Estimates, from a fitted model

Columns: ML-estimated rigidity [GPa]; ML-estimated modulus of elasticity [GPa]; ML-estimated Debye temperature [K]; ML-estimated formation energy [eV/atom]
GdLaO3 | 65, 170, 384, -3.8
Cs4 F12 Ni3 Pb1 | 21, 51, 252, -2.6
Ga8 P1 Sb4 Ti10 | 65, 170, 375, -0.65
Li0.67Ni0.25Co0.75O2 (R-3m, rhombohedral) | 66, 170, 521, -1.5
C1 Cs1 | 5.8, 15, 123, -0.02
Mo0.2Nb0.8C0.994 | 200, 480, 767, -0.60
Al4 P1 Tb1 | 50, 120, 427, -0.55
F4 Mo1 | 24, 57, 315, -2.5
F10 Mg3 Rb4 | 33, 80, 405, -3.5
Br4 Zr1 (P2/c, monoclinic) | 6.3, 16, 126, -1.6
Cu2 Mn1 P1 | 50, 130, 327, -0.24
Er1 Mn1 Pd4 | 59, 160, 281, -0.70
Mg0.982Ni0.018O2H2 | 38, 90, 583, -1.9
Cl2 O3 | 7.7, 20, 191, 0.01
Al1 H6 I3 O9 | 18, 46, 275, -1.0
F3 Li1 Zn1 | 39, 100, 464, -2.9
Nb0.85Sb0.15O0.994 | 100, 240, 439, -2.2
H2 Sn1 (P212121, orthorhombic) | 8, 20, 185, 0.20
N4 O1 Sr4 W1 | 41, 100, 311, -1.4
Al6 In1 Sb7 | 29, 71, 275, -0.23
BaTlF3 | 14, 37, 181, -3.1
NiB1.77Si0.2 | 110, 280, 684, -0.22
Ge2 Os1 | 100, 240, 383, -0.10
K6VSb2N3O13 | 14, 36, 274, -1.5
Br4 Na1 Tb1 | 7.6, 20, 143, -2.0
Ge0.7Al0.3 (Fd-3m) | 38, 100, 331, -0.04
Hg0.6Cd0.4S | 17, 45, 175, -0.45
Sb1 Se1 | 18, 46, 191, -0.23
LiV2Sn | 55, 140, 371, -0.18
Ba0.92Ni4Sb3.54Sn8.46 | 40, 100, 259, -0.33
Mn0.98Co0.001Mg0.009Ca0.01CO3 | 48, 120, 529, -1.9
Pd0.25Ir0.75 (Fm-3m, cubic) | 160, 400, 382, 0.03